| Crystal | Method | Remark | Electron barrier [eV] |
|---|---|---|---|
| phosphorene monolayer contacted by NbSe$_{2}$ | ML-r2SCAN+rVV10 with HSE06 band edges | this method failed a lab check | 1.33 |
| BiOCl monolayer contacted by Rh (100) | ML-r2SCAN+rVV10 with HSE06 band edges | this method failed a lab check | -0.17 |
| ZrSe$_{3}$ monolayer contacted by Td-MoTe$_{2}$ | ML-r2SCAN+rVV10 with HSE06 band edges | this method failed a lab check | 0.40 |
| MoTe$_{2}$ monolayer contacted by Ti (10-11) | ML-r2SCAN+rVV10 with HSE06 band edges | this method failed a lab check | 0.67 |
| monolayer ZrSe2 on Bi(01-12) | ML-r2SCAN+rVV10 with HSE06 band edges | this method failed a lab check | 0.24 |
| BiOBr monolayer contacted by Pt (110) | ML-r2SCAN+rVV10 with HSE06 band edges | this method failed a lab check | -0.24 |
| monolayer WSe2 on Ti(11-20) | ML-r2SCAN+rVV10 with HSE06 band edges | this method failed a lab check | 0.69 |
| MoSi$_{2}$N$_{4}$ monolayer contacted by TiC (100) | ML-r2SCAN+rVV10 with HSE06 band edges | this method failed a lab check | 0.77 |
| monolayer WSSe (S side down) on Sb(0001) | ML-r2SCAN+rVV10 with HSE06 band edges | this method failed a lab check | 0.26 |
| monolayer antimonene on Zr(0001) | ML-r2SCAN+rVV10 with HSE06 band edges | this method failed a lab check | 0.86 |
| GaTe monolayer contacted by HfSiS | ML-r2SCAN+rVV10 with HSE06 band edges | this method failed a lab check | 1.14 |
| WSi$_{2}$N$_{4}$ monolayer contacted by CoSi$_{2}$ (111) | ML-r2SCAN+rVV10 with HSE06 band edges | this method failed a lab check | 1.93 |
| monolayer BiOBr on NiTe2 | ML-r2SCAN+rVV10 with HSE06 band edges | this method failed a lab check | -0.15 |
| TiS$_{3}$ monolayer contacted by Ir (111) | ML-r2SCAN+rVV10 with HSE06 band edges | this method failed a lab check | 0.16 |
| GaSe monolayer contacted by PdTe$_{2}$ | ML-r2SCAN+rVV10 with HSE06 band edges | this method failed a lab check | 1.32 |
| antimonene monolayer contacted by Co (10-10) | ML-r2SCAN+rVV10 with HSE06 band edges | this method failed a lab check | 0.90 |
| phosphorene monolayer contacted by As (01-12) | ML-r2SCAN+rVV10 with HSE06 band edges | this method failed a lab check | 0.61 |
| monolayer α-In2Se3 (tetrahedral In down) on Y(0001) | ML-r2SCAN+rVV10 with HSE06 band edges | this method failed a lab check | 0.39 |
| monolayer Bi2Se3 on Au(100) | ML-r2SCAN+rVV10 with HSE06 band edges | this method failed a lab check | -0.71 |
| monolayer Bi2Se3 on Bi(01-12) | ML-r2SCAN+rVV10 with HSE06 band edges | this method failed a lab check | -0.75 |
| ZrSe$_{2}$ monolayer contacted by TiN (100) | ML-r2SCAN+rVV10 with HSE06 band edges | this method failed a lab check | 0.18 |
| GeS monolayer contacted by As (01-12) | ML-r2SCAN+rVV10 with HSE06 band edges | this method failed a lab check | 1.30 |
| InSe monolayer contacted by Cu (111) | ML-r2SCAN+rVV10 with HSE06 band edges | this method failed a lab check | 0.23 |
| TiS$_{3}$ monolayer contacted by Cu (111) | ML-r2SCAN+rVV10 with HSE06 band edges | this method failed a lab check | 0.19 |